{"formula": "ZnAl2Te4", "sg": "I-4", "xc": "ML-r²SCAN", "ion-clamped dielectric constant (r²SCAN)": 7.3}
{"formula": "Ca5Ge3O11", "sg": "P-1", "xc": "ML-r²SCAN", "high-frequency dielectric constant ε∞": 3.1}
{"formula": "C12H22N4O2", "sg": "Fdd2", "xc": "ML-HSE06, on the structure from r2SCAN0", "optical dielectric constant ε∞ calculated with HSE06": 2.5}
{"formula": "AgMgVO4", "sg": "I-4", "xc": "ML-r²SCAN", "high-frequency dielectric constant ε∞": 3.4}
{"formula": "Cs2MgMn(CN)6", "sg": "Fm-3m", "xc": "ML-HSE06", "high-frequency dielectric constant ε∞": 2.8}
{"formula": "Cd3In2Se6", "sg": "R3", "xc": "ML-r2SCAN and r2SCAN+rVV10", "high-frequency dielectric constant ε∞": 6.5}
{"formula": "Y10TaP9O40", "sg": "C2", "xc": "ML-r²SCAN", "high-frequency dielectric constant ε∞": 3.2}
{"formula": "Be3NbCd9Te12S2", "sg": "I-42m", "xc": "ML-HSE06", "high-frequency dielectric constant ε∞": 7.1}
{"formula": "NaAl5Ti2O12", "sg": "Pbam", "xc": "ML-r2SCANh", "high-frequency dielectric constant ε∞": 3.5}
{"formula": "FrCsRbGdSe3", "sg": "R-3", "xc": "ML-r2SCAN+rVV10 and HSE06", "high-frequency dielectric constant ε∞": 4.0}
{"formula": "K2Li2SiO4", "sg": "P-1", "xc": "ML-r2SCANh", "high-frequency dielectric constant ε∞": 2.5}
{"formula": "NaPuF4·H2O", "sg": "C2/c", "xc": "ML-HSE06", "high-frequency dielectric constant ε∞": 2.3}
{"formula": "LaLi2As2", "sg": "P21/c", "xc": "ML-r²SCAN", "ion-clamped dielectric constant (r²SCAN)": 11}
{"formula": "Bi12TiO20", "sg": "I23", "xc": "ML-r2SCANh", "high-frequency dielectric constant ε∞": 5.4}
{"formula": "Zn5Co19O32", "sg": "R3m", "xc": "ML-r2SCAN+U and HSE06", "high-frequency dielectric constant ε∞": 5.4}
{"formula": "RbKGe6As6", "sg": "Pmc21", "xc": "ML-r²SCAN", "ion-clamped dielectric constant (r²SCAN)": 9}
{"formula": "Ba2SnGeN4", "sg": "Pmn21", "xc": "ML-r2SCANh", "high-frequency dielectric constant ε∞": 5.6}
{"formula": "Al2O2Te", "sg": "I4/mmm", "xc": "ML-r2SCANh", "high-frequency dielectric constant ε∞": 6.4}
{"formula": "K5MnZrTaO5F6", "sg": "P4", "xc": "ML-PBEsol+U", "high-frequency dielectric constant ε∞": 3.2}
{"formula": "LiGaGe2O6", "sg": "C2/c", "xc": "ML-HSE06", "high-frequency dielectric constant ε∞": 3.2}
{"formula": "BaBi2Se4", "sg": "P21", "xc": "ML-r2SCAN and r2SCAN+rVV10", "high-frequency dielectric constant ε∞": 11}
{"formula": "Ga3Se4", "sg": "P2", "xc": "ML-HSE06", "high-frequency dielectric constant ε∞": 6.6}
{"formula": "CaSc2Te4", "sg": "P2/m", "xc": "ML-HSE06", "high-frequency dielectric constant ε∞": 8}
{"formula": "NiZr2O5", "sg": "P-1", "xc": "ML-r²SCAN", "high-frequency dielectric constant ε∞": 5.0}